# Machine-learning estimates for real and hypothetical materials

When Ti₂AlAg₂BiIr₂O₁₂ in P1̄ is calculated with ML-r²SCAN, the unscreened plasma frequency is 0.9 eV.

When a CaAg(111)/Te(101̄0) stack is calculated with ML-r²SCAN+rVV10 with HSE06 band edges (remark: this method failed a lab check), the n-type Schottky barrier height is 0.3 eV.